Provenance: each value below was estimated by a machine-learned model emulating the named method, and none was calculated or measured. Some random noise has been added.

Estimated HSE06 puts the binding energy for interstitial Zn directly beside the Al_i defect in Si (Fd-3m) (remark: all defects neutral) at 0.6 eV.
Evaluating the neutral complex binding energy for the 1NN complex of an interstitial Ta atom with interstitial Au in SiGe with estimated HSE06 gives about 0.92 eV.
According to estimated HSE06, the defect-pair binding energy (all species neutral, positive for attraction) for the nearest-neighbour pair of a single Hf interstitial and the O_i defect in SiGe, ordered as zinc blende (the real alloy is random) equals 1.04 eV.
Here the association energy (energy released on pairing, with all species neutral) for a pair of adjacent defects in SiGe (F-43m) comprising a single Ta atom replacing Si and the S interstitial is given by estimated HSE06 as 2.1 eV.
If you need the total association energy (energy released when the vacancy and all dopants come together, all species neutral) for a cluster of three Ga substituted next to a vacancy in Ge (Fd-3m), estimated HSE06 gives 1.7 eV.
For the trap binding energy (last interstitial only, all species neutral, positive if trapped) for interstitial Ni added to a complex of one vacancy and two Se on adjoining lattice sites in germanium, the estimated HSE06 value is 2.3 eV.
Next is an interstitial H atom bound to a vacancy decorated with three Sb on adjacent substitutional sites in Si (Fd-3m), where estimated HSE06 puts the neutral-interstitial binding energy at about 2.42 eV.
Entry for interstitial Ta and Ta at a site normally held by Ge side by side in SiGe, ordered as zinc blende (the real alloy is random) (remark: all defects neutral): estimated HSE06 defect-pair binding energy = 1.7 eV.
The value we adopt for the estimated HSE06 defect-pair binding energy of the 1NN complex of substitutional Br on the Si site with an interstitial H atom in SiGe (remark: all defects neutral) is about 1.9 eV.
In the estimated HSE06 description of the Ga2C2V complex in Ge (Fd-3m), the vacancy-dopant cluster binding energy (amount by which the neutral cluster lies below all its isolated neutral parts) is 1.5 eV.
This section concerns F substituting for Si and Ag substituting for Si side by side in SiGe, ordered as zinc blende (the real alloy is random), whose binding energy (energy released when two neutral defects form a neutral pair) in estimated HSE06 is about 1.3 eV.
For reference, the estimated HSE06 interstitial-to-cluster binding energy for an interstitial N atom bound to the vacancy-dopant cluster Be4V in germanium (remark: all defects neutral) is about 4.7 eV.
